Neural-network predictions for real and hypothetical materials (not first-principles results)

Task: estimate the ML-DFT-r2SCAN result for a BaCo electrode on Al2O3 (remark: a learned potential made the glass).
Answer: unrelaxed work of separation 1.94 J m-2

Task: estimate the ML-DFT-r2SCAN result for Y3Ag on amorphous HfO2 with 2 O/nm² between them (remark: a learned potential made the glass).
Answer: unrelaxed work of separation 3.95 J m-2

Q: What does ML-DFT-r2SCAN give for a crystalline V3ZrC4 electrode on ZrO2 (remark: a learned potential made the glass)?
A: The unrelaxed work of separation is 1.66 J m-2.

Task: estimate the ML-DFT-r2SCAN result for a crystalline V3WN4 electrode on Al2O3, interfacial oxygen 7 nm⁻² (remark: a learned potential made the glass).
Answer: unrelaxed work of separation 2.89 J m-2

Task: estimate the ML-DFT-r2SCAN result for a crystalline Ru3Rh electrode on HfO2 (remark: a learned potential made the glass).
Answer: unrelaxed work of separation 1.47 J m-2

Task: estimate the ML-DFT-r2SCAN result for a Lu3Si electrode on Al2O3 (remark: a learned potential made the glass).
Answer: unrelaxed work of separation 3.76 J m-2

Q: What does ML-DFT-r2SCAN give for a crystalline WZrN2 electrode on HfO2, interfacial oxygen 7 nm⁻² (remark: a learned potential made the glass)?
A: The unrelaxed work of separation is 4.11 J m-2.

Task: estimate the ML-DFT-r2SCAN result for a BaOs electrode on ZrO2 (remark: a learned potential made the glass).
Answer: unrelaxed work of separation 2.29 J m-2

Task: estimate the ML-DFT-r2SCAN result for a crystalline Ta3Hf electrode on Al2O3 (remark: a learned potential made the glass).
Answer: unrelaxed work of separation 3.49 J m-2

Q: What does ML-DFT-r2SCAN give for a Tc3Ag electrode on ZrO2 (remark: a learned potential made the glass)?
A: The unrelaxed work of separation is 1.24 J m-2.

Task: estimate the ML-DFT-r2SCAN result for a crystalline Nb3TaN4 electrode on SiO2 (remark: a learned potential made the glass).
Answer: unrelaxed work of separation 0.46 J m-2

Task: estimate the ML-DFT-r2SCAN result for a Ta3Co electrode on SiO2 (remark: a learned potential made the glass).
Answer: unrelaxed work of separation 2.27 J m-2

Task: estimate the ML-DFT-r2SCAN result for a La3Ir electrode on SiO2 (remark: a learned potential made the glass).
Answer: unrelaxed work of separation 2.54 J m-2

Q: What does ML-DFT-r2SCAN give for a LuTa electrode on HfO2, interfacial oxygen 7 nm⁻² (remark: a learned potential made the glass)?
A: The unrelaxed work of separation is 3.60 J m-2.

Task: estimate the ML-DFT-r2SCAN result for a Re3Zn electrode on Al2O3 (remark: a learned potential made the glass).
Answer: unrelaxed work of separation 1.30 J m-2

Task: estimate the ML-DFT-r2SCAN result for FeSb on amorphous SiO2 (remark: a learned potential made the glass).
Answer: unrelaxed work of separation 0.04 J m-2

Q: What does ML-DFT-r2SCAN give for crystalline Ti3IrC4 on amorphous Al2O3 (remark: a learned potential made the glass)?
A: The unrelaxed work of separation is 1.18 J m-2.

Q: What does ML-DFT-r2SCAN give for a crystalline ReC electrode on HfO2, interfacial oxygen 4.5 nm⁻² (remark: a learned potential made the glass)?
A: The unrelaxed work of separation is 2.93 J m-2.

Q: What does ML-DFT-r2SCAN give for a largely disordered Mg3Mo electrode on ZrO2 (remark: a learned potential made the glass)?
A: The unrelaxed work of separation is 2.83 J m-2.

Q: What does ML-DFT-r2SCAN give for a Fe3Sn electrode on HfO2 (remark: a learned potential made the glass)?
A: The unrelaxed work of separation is 0.47 J m-2.

Task: estimate the ML-DFT-r2SCAN result for a crystalline WZrN2 electrode on HfSiO4, interfacial oxygen 2 nm⁻² (remark: a learned potential made the glass).
Answer: unrelaxed work of separation 1.98 J m-2

Q: What does ML-DFT-r2SCAN give for a crystalline SiMg electrode on ZrO2, interfacial oxygen 7 nm⁻² (remark: a learned potential made the glass)?
A: The unrelaxed work of separation is 3.52 J m-2.

Task: estimate the ML-DFT-r2SCAN result for a TiN electrode on HfSiO4, interfacial oxygen 7 nm⁻² (remark: a learned potential made the glass).
Answer: unrelaxed work of separation 3.32 J m-2

Q: What does ML-DFT-r2SCAN give for a Ca3Ta electrode on Al2O3 (remark: a learned potential made the glass)?
A: The unrelaxed work of separation is 2.85 J m-2.

Q: What does ML-DFT-r2SCAN give for a largely disordered ScTa electrode on HfO2, interfacial oxygen 2 nm⁻² (remark: a learned potential made the glass)?
A: The unrelaxed work of separation is 4.24 J m-2.

Task: estimate the ML-DFT-r2SCAN result for AlIn on amorphous HfO2 (remark: a learned potential made the glass).
Answer: unrelaxed work of separation 1.37 J m-2

Task: estimate the ML-DFT-r2SCAN result for a CrNb electrode on Al2O3 (remark: a learned potential made the glass).
Answer: unrelaxed work of separation 2.66 J m-2

Q: What does ML-DFT-r2SCAN give for a Mo3Co electrode on SiO2 (remark: a learned potential made the glass)?
A: The unrelaxed work of separation is 1.67 J m-2.

Q: What does ML-DFT-r2SCAN give for a crystalline Ta3Pd electrode on HfO2 (remark: a learned potential made the glass)?
A: The unrelaxed work of separation is 3.32 J m-2.

Task: estimate the ML-DFT-r2SCAN result for a HfSi electrode on ZrO2 (remark: a learned potential made the glass).
Answer: unrelaxed work of separation 2.73 J m-2

Q: What does ML-DFT-r2SCAN give for Mo3Ta on amorphous Al2O3 with 4.5 O/nm² between them (remark: a learned potential made the glass)?
A: The unrelaxed work of separation is 2.19 J m-2.

Q: What does ML-DFT-r2SCAN give for a largely disordered LaNi electrode on SiO2 (remark: a learned potential made the glass)?
A: The unrelaxed work of separation is 2.79 J m-2.